Surrogate-model predictions for materials that may not exist (not simulated directly).

## amorphous Sc62N29Ti9 oxide
an ML model of a learned potential results
density ρ: 3.93 g cm⁻³